Learned estimates of DFT results for known or invented materials.

Q: What does ML-r²SCAN+rVV10 give for tetragonal HfH<sub>2</sub>(112)/pyrite-type CuS<sub>2</sub>(100) (remark: this method failed a lab check)?
A: The work of separation W<sub>sep</sub> is 3.00 J/m2.

Task: estimate the ML-r²SCAN+rVV10 result for trigonal BaMg<sub>2</sub>Bi<sub>2</sub>(0001)/wurtzite-derived Zn<sub>2</sub>PN<sub>3</sub>(100), fit 2 (remark: this method failed a lab check).
Answer: work of separation W<sub>sep</sub> 1.24 J/m2

Q: What does ML-r²SCAN+rVV10 give for R-3 Y6WO12(11-20) on R-3m NaYS2(0001) (remark: this method failed a lab check)?
A: The work of separation W<sub>sep</sub> is 1.46 J/m2.

Task: estimate the ML-r²SCAN+rVV10 result for hexagonal Mg(0001)/hexagonal Nb<sub>4</sub>AlC<sub>3</sub>(0001) (remark: this method failed a lab check).
Answer: work of separation W<sub>sep</sub> 2.73 J/m2